Estimated by a model fitted to DFT

{"formula": "SrPd₂(100) on a tetragonal YSi₂(001) substrate", "xc": "ML-estimated r2SCAN+rVV10", "interface separation energy [J/m²]": 3.15}